the HfSn2O6 (310) surface [C2/c] was studied in ML-r2SCAN, where its surface energy equals 1.14 J/m2. MnAuGa2 [Cmcm] was studied in ML-r2SCAN, where its plasma frequency equals 4.90 eV.